Values estimated by a neural network for materials that may not exist (not first-principles results).

Q: What does ML-r2SCAN+rVV10 with HSE06 band edges give for a zinc-for-indium substitution (Zn_In) in indium sesquitelluride (I4_1md, #109) (growth conditions most conducive to defect formation) (remark: further charges may be stable)?
A: The formation energy with the Fermi level at midgap is 0.37 eV.

Task: estimate the ML-r2SCAN meta-GGA result for a neutral missing cobalt atom (v_Co) in NaCo2B2 (Fddd, #70) (Co-rich regime).
Answer: defect formation energy 2.20 eV

Q: What does ML-DFT (PBEsol) give for Ca3InSi2IrRh2 (Cmmm, #65)?
A: The bulk modulus B_0 is 88 GPa.

Q: What does ML-r2SCAN with HSE06 band edges give for a PdIn contact to H-terminated diamond(110) (remark: this method failed a lab check)?
A: The Schottky barrier Φ_n is 4.91 eV.

Q: What does ML-HSE06 + spin-orbit coupling give for CdSe/Zn0.75Mg0.25S0.125Te0.875 on InAs(110) (remark: this method failed a lab check)?
A: The barrier height for holes going from the first layer to the second layer is -0.58 eV.

Q: What does ML-r2SCAN+rVV10 with HSE06 band edges give for a film of Ta2Te3(20-1) on MgCN2(01-12) (remark: this method failed a lab check)?
A: The Schottky barrier Φ_n is 3.82 eV.

Q: What does ML-r2SCAN+rVV10 give for MnAl3V2H24C25O10 (P-1, #2)?
A: The formation energy is -0.55 eV atom⁻¹.

Task: estimate the ML-r2SCAN+rVV10 result for NbRuLa (Pmma, #51).
Answer: predicted energy band gap 0.00 eV

Q: What does ML-r2SCAN meta-GGA give for a neutral missing chromium atom (v_Cr) in MgCrO3 (P-1, #2) (Cr-rich regime)?
A: The defect formation energy is 8.25 eV.

Task: estimate the ML-RPBE result for a (311)-oriented surface of Fe2MnSn (Fm-3m, #225).
Answer: chlorine adsorption energy calculated with the RPBE functional -1.49 eV

Q: What does ML-r2SCAN+rVV10 give for Pt3Te2 (R32, #155)?
A: The predicted energy band gap is 0.00 eV.

Task: estimate the ML-r2SCAN+rVV10 result for Cs2Cd3SnP4 (Cm, #8).
Answer: Drude plasma energy ħΩ_p 0.35 eV

Q: What does ML-r2SCAN+rVV10 with HSE06 band edges give for the HgF2(110)/RbAu(110) heterojunction?
A: The barrier height for holes going from the film to the substrate is -2.95 eV.

Task: estimate the ML-r2SCAN+rVV10 result for bilayer BiGeI (remark: this method failed a lab check).
Answer: W_sep 0.251 J m⁻²

Q: What does ML-r2SCAN+D4 give for ordered Sb2Te0.5Se2.5 (Pmn2_1, #31) (temperature: 300)?
A: The direction-averaged phonon thermal conductivity of the isotopically pure crystal at room temperature from the Boltzmann transport equation with r2SCAN is 0.85 W/m-K.

Task: estimate the ML-r2SCAN+rVV10 with HSE06 band edges result for TiSe2/GeSe monolayer (remark: this method failed a lab check).
Answer: Schottky barrier Φ_n 1.80 eV

Task: estimate the ML-r2SCAN meta-GGA result for CaGd2ZrS6 (C2/m).
Answer: ε_∞ (r2SCAN) 6.02

Task: estimate the ML-r2SCAN meta-GGA result for a (100)-oriented surface of scandium monophosphide (Fm-3m, #225).
Answer: work function Φ 4.43 eV

Task: estimate the ML-r2SCAN meta-GGA result for a (110)-oriented surface of Ti4MoS4 (I4/m, #87).
Answer: ΔE_H* (r2SCAN) -0.07 eV

Q: What does ML-HSE06 hybrid DFT give for a sulfur-for-beryllium substitution (S_Be) in BaBe3O4 (P-62c, #190) (remark: further charges may be stable)?
A: The (+/0) charge transition level above the VBM is 1.92 eV.

Q: What does ML-r2SCAN with hybrid band edges give for the Ho0.5Sn0.5O1.5N0.17/4H-SiC interface (remark: a learned potential made the glass; this method failed a lab check; 4f levels left out)?
A: The CBO (barrier for electrons) is -1.15 eV.

Q: What does ML-r2SCAN meta-GGA give for a neutral missing germanium atom (v_Ge) in Ni2GeTh (Pmn2_1, #31) (Ge-rich regime)?
A: The defect formation energy is 2.60 eV.

Task: estimate the ML-r2SCAN meta-GGA result for HoAlFe3Rh5 (Pmmm, #47).
Answer: bulk modulus B_0 184 GPa

Q: What does ML-r2SCAN+rVV10 give for Mg3WN4 (P3_221, #154)?
A: The formation energy is -1.01 eV atom⁻¹.